{"formula": "Pt3Al on amorphous SiO2", "xc": "ML-DFT-r2SCAN", "remark": "a learned potential made the glass; this method failed a lab check", "eWF [eV]": 4.87}
{"formula": "Cd3Pt on amorphous HfSiO4", "xc": "ML-DFT-r2SCAN", "remark": "a learned potential made the glass; this method failed a lab check", "eWF [eV]": 4.10}